{"formula": "a-Hf23.3Lu16.2O40N20.6", "xc": "ML-r2SCAN+rVV10", "remark": "a learned potential made the glass", "elastic modulus (E) [GPa]": 143}
{"formula": "a-Hf19.8Nb11.6O68.6", "xc": "ML-r2SCAN+rVV10", "remark": "a learned potential made the glass", "elastic modulus (E) [GPa]": 119}
{"formula": "amorphous silicon-tellurium-sulfur (26 at.% Si, 52 at.% Te and 22 at.% S)", "xc": "ML-r2SCAN+rVV10", "remark": "a learned potential made the glass", "elastic modulus (E) [GPa]": 14.5}
{"formula": "a-Hf16.9Si10.4Al7.3O65.5", "xc": "ML-r2SCAN+rVV10", "remark": "a learned potential made the glass", "elastic modulus (E) [GPa]": 116}
{"formula": "Y0.8Ba0.2O1.001N0.266 glass", "xc": "ML-r2SCAN+rVV10", "remark": "a learned potential made the glass", "elastic modulus (E) [GPa]": 82}
{"formula": "amorphous P/Ba/Ti-doped ZrO2 (10 cation % P, 7 cation % Ba and 3 cation % Ti)", "xc": "ML-r2SCAN+rVV10", "remark": "a learned potential made the glass", "elastic modulus (E) [GPa]": 112}
{"formula": "amorphous Y89Ta11 at 2.719 g/cm³", "xc": "ML-r2SCAN+rVV10", "remark": "a learned potential made the glass", "elastic modulus (E) [GPa]": 62}
{"formula": "amorphous Ta74Al26 oxide", "xc": "ML-r2SCAN+rVV10", "remark": "a learned potential made the glass", "elastic modulus (E) [GPa]": 95}